Surrogate-model predictions

compound	symmetry	system	functional	remark	result
baddeleyite-type hafnia	-	Crᵢ–Si_Hf complex	ML-hybrid DFT (HSE06)	shallow levels aren't counted	ε(0/1+) − Ev 3.7 eV
monoclinic zirconium dioxide	P2₁/c	Niᵢ–Fᵢ complex	surrogate hybrid DFT (HSE06)	shallow levels aren't counted	ε(2+/3+) − Ev 0.65 eV